Estimates, from a fitted model

ML-estimated mean atomic volume [Å³]
HoCoLaSrO5: 13.72
Tb0.4Dy0.6Al3B4O12: 9.10
Ag2ZrTe3O12: 13.58
V5K3Te4O24F8: 14.84
Cu11Ta6Mg3: 14.53
orthorhombic Se5Tl2 (P2_12_12_1): 28.3
Ta4Te9Br4O: 28.8
Ga2CuO4: 10.30
Be0.5Zn0.5Ni: 10.62
CaO2Pd: 12.66
Yb2RbNaF8: 14.68
Cu3Li2Cs2Br4Cl6: 26.4
Zn3Sb4S6F6: 19.36
Ho1.98Bi0.02SiO5: 12.96
OsTb3O7: 12.95
PbGaRbCs2F8: 19.14